Machine-learning estimates, not calculations

InP(110) (F-43m) grown on BeSe(110) (F-43m) by ML-predicted r2SCAN+rVV10 => ideal work of separation 0.29 J/m²
Pd2Si(10-10) (P-62m) grown on Er(10-11) (P63/mmc) by ML-predicted r2SCAN+rVV10 => ideal work of separation 3.76 J/m²
LaPt2(111) (Fd-3m) grown on La4Ti3O12(01-12) (R-3) by ML-predicted r2SCAN+rVV10 (remark: this method failed a lab check: work of separation) => ideal work of separation 2.45 J/m²
V8N(100) (P42/mnm) grown on PaAs2(001) (P4/nmm) by ML-predicted r2SCAN+rVV10 => ideal work of separation 3.61 J/m²
ErMg(110) (Pm-3m) grown on Lu2Si2O7(110) (C2/m) by ML-predicted r2SCAN+rVV10 (remark: this method failed a lab check: work of separation) => ideal work of separation 1.32 J/m²
TaC(100) (Fm-3m) grown on NaTmS2(10-14) (R-3m) by ML-predicted r2SCAN+rVV10 (remark: this method failed a lab check: work of separation) => ideal work of separation 0.81 J/m²
I4/m Nb4N5(100) on Pm-3m LiTl(100) by ML-predicted r2SCAN+rVV10 => ideal work of separation 1.91 J/m²
Ir(001) on Nb-ended NbB2(0001) (aluminium diboride structure) by ML-predicted r2SCAN+rVV10 (remark: this method has passed no lab check, and failed one on pairs that react) => ideal work of separation 7.17 J/m²